According to ML-r²SCAN with HSE06 band edges, Si(001) contacted by Y2C, with B segregated at the interface (remark: this method failed a lab check) has a Schottky barrier Φ_n of 0.26 eV.
At the ML-r²SCAN+rVV10 level, monoclinic Y5BiTe5 (space group #12) shows an elastic shear modulus of 32.7 GPa.
According to ML-r²SCAN+D3, melt-quenched amorphous Si–Sb–S (7 at.% Si, 36 at.% Sb and 57 at.% S) (remark: a learned potential made the glass) has an estimated band gap (tail states excluded) of 1.88 eV.
At the ML-r2SCAN meta-GGA level, a (10-12) slab of hexagonal TiAlB4 (space group #191) shows a surface energy of 2.28 J/m2.